Neural-network predictions for known or invented materials (not calculations):

GeAs$_{2}$Te$_{4}$ in P6$_{3}$mc, #186 was studied in ML-HSEsol (remark: without LO-TO splitting), where its highest phonon wavenumber at q = 0 (without LO–TO splitting) equals 217 cm^-1.
The (113) surface of Rh$_{2}$Cu$_{2}$Tl$_{2}$Se$_{2}$S$_{5}$ in Amm2, #38 (from the bulk band edges) was studied in ML-HSE06, where its ionization energy equals 5.41 eV.
MnHBr in P4/nmm, #129 was studied in ML-r2SCAN+rVV10, where its hole effective mass equals 1.78 m_e.
Cu$_{4}$Ti$_{3}$Ta$_{8}$Sc in P4mm, #99 was studied in ML-r2SCAN, where its compression modulus equals 156 GPa.